Rough figures, taken from calculations and perturbed at random.

Entry for orthorhombic TiP2S6(100) with an orthorhombic AlGaN2(100) [wurtzite (11-20)] overlayer: approximate r2SCAN+rVV10 with HSE06 band edges Ev(AlGaN2) - Ev(TiP2S6) = about -0.4 eV.
Within approximate HSE, the Ev(GaP) - Ev(Si) for the GaP/Si(001) interface comes to about -0.69 eV.
With exchange and correlation described by approximate r2SCAN+rVV10 with HSE06 band edges, the Schottky barrier Φn for monolayer SnSe on Al(100) (remark: this method failed a lab check: a barrier's change between two contacts, against spectra) is 0.18 eV.
Density functional theory with approximate r²SCAN puts the mean segregation energy ΔE_seg per point defect for a 2-fold supercell of the molybdenum Σ3(111) grain boundary containing an open-site vacancy at -2.19 eV.
Our approximate r²SCAN estimate of the free energy of grain boundary segregation for the Ag(Nb) alloy at 450 K is about -0.13 eV.
For the E_CBM - E(+3/+2) for N substituting for O paired with C substituting for O in sapphire (Al2O3) (remark: the host may rearrange around C_O–N_O(+3)), the approximate HSE value is 5.76 eV.
What does approximate r2SCAN+rVV10 with HSE06 band edges give for the Schottky barrier Φp of the tetragonal NbAs(001)/SiO2(001) [P4_12_12] interface (remark: this method failed a lab check: a barrier's change between two metals on one substrate)? 4.4 eV.
Within approximate HSE, the migration energy barrier Em parallel to the (0 0 1) plane for vacancy-assisted diffusion of substitutional B on La sites in La2O3 (P-3m1, hexagonal, 3- charge state) comes to 1.5 eV.
What does approximate HSE give for the E(0/-2) - E_VBM of F substituting for O paired with B substituting for Si in hafnon (HfSiO4)? 6.85 eV.
Using approximate r²SCAN, we find that the binding energy Eb (F_O^• + Ti_Zr′ -> (F_O–Ti_Zr)^×, isolated defects minus complex) for Ti substituting for Zr paired with F substituting for O in monoclinic ZrO2 (P2_1/c) is 0.38 eV.
Approximate r²SCAN puts the free energy of grain boundary segregation for the Ni(Zn) alloy at 700 K at about -0.07 eV.
Here the ΔE_seg (In0.5Al0.5P bulk → interface) for As replacing P at the interface between In0.5Al0.5P and the In0.5Ga0.5P(001) substrate (1.55 x 10^14 cm^-2) is given by approximate r²SCAN as about 0.03 eV.
Approximate r²SCAN mean segregation energy ΔE_seg per point defect for a (21-30) Ru GB with S solute in interstitial void 1: -2.73 eV.
